Machine-learning estimates, not calculations

| formula | symmetry | system | theory | remark | result |
|---|---|---|---|---|---|
| bixbyite Y2O3 | - | V_Y-Co_i complex | ML-HSE06 | shallow levels aren't counted | energy of the -2/-3 transition above the valence band top 5.28 eV |
| wurtzite AlN | P63mc | 1NN complex of one Fe atom in place of a host Al atom with substitutional S on the N site | estimated HSE06 | - | binding energy (positive if they attract) (Fe_Al(-1) + S_N(0) → Fe_Al–S_N(-1)) 0.93 eV |
| monoclinic ZrO2 | P21/c | F at an interstitial site as a nearest neighbour of the C interstitial | ML-estimated HSE06 | - | binding energy (positive if they attract) (C_i(+4) + F_i(-1) → C_i–F_i(+3)) 1.39 eV |
| α-quartz SiO2 | - | Al substituting for Si directly beside the Zn_Si substitutional defect | ML-estimated HSE06 | - | fixed-charge binding energy for Al_Si(-1) + Zn_Si(0) → Al_Si–Zn_Si(-1) 0.81 eV |
| InGaZnO4 | P2/m | Al atom occupying a Ga site paired with a N atom at an interstitial site, an ordered alloy | estimated HSE06 | - | reaction energy gain for Al_Ga(0) + N_i(+2) → Al_Ga–N_i(+2) 0.17 eV |
| rhombohedral LaAlO3 | - | N on O's site next to Si on Al's site | estimated HSE06 | - | binding energy of the complex formed via N_O(0) + Si_Al(+1) → N_O–Si_Al(+1) 0.26 eV |
| h-BN | P63/mmc | N_B-P_B pair | ML-predicted HSE06 | - | pair binding energy (N_B(-1) + P_B(-1) → N_B–P_B(-2)) 1.64 eV |
| molybdenite (MoS2) | P63/mmc | K_Mo-P_Mo pair | ML-predicted HSE06 | - | binding energy (positive if they attract) (K_Mo(-2) + P_Mo(-1) → K_Mo–P_Mo(-3)) 0.48 eV |
| ZrSiO4 | I41/amd | Te on the O site paired with a O vacancy with charge 0, zircon-type | ML-r2SCAN | - | energy barrier for diffusion (excluding formation) 4.34 eV |
| bulk 2H-WSe2 | - | Mg_W-Ta_W pair | surrogate HSE06 | - | complex binding energy, Mg_W(-2) + Ta_W(-1) → Mg_W–Ta_W(-3) -0.93 eV |
| Hf0.5Zr0.5O2 in hafnia's polar orthorhombic form, with Hf and Zr in alternate (001) planes | - | Sc on the Hf sublattice paired with a single As atom replacing Zr at nearest-neighbour distance | ML-predicted HSE06 | shallow levels aren't counted | transition level above valence band (-2/-4) 4.88 eV |
| zinc-blende InP | F-43m | Zn at an In site next to interstitial Cl | ML-predicted HSE06 | - | Fermi-level-dependent binding energy at the valence band's top 0.76 eV |